{"formula": "BeMnO2", "sg": "I-42d, #122", "xc": "ML-r2SCAN", "lead of parallel spins over the best other order [meV per magnetic atom]": -231}